Surrogate-model predictions for materials that may not exist

When Ra2VN3 (C2/c) is calculated with ML-r2SCAN+SOC, the conduction spin splitting coefficient α is 0.0000 eV Å. We ran ML-r2SCAN+SOC on Bi4Ce2S18SnTl6 (I4mm) and found that its conduction spin splitting coefficient α is 0.2031 eV Å.